Slide 4: Ir0.2Rh0.8 (space group #225) at a glance
ML-estimated resistivity: 9.7 microhm-centimetres